# Values estimated by a neural network for known or invented materials (not first-principles results)

Formula	Space group	Method	Predicted band gap [eV]
Cd30TiSe32	P-43m	ML-HSE06	1.58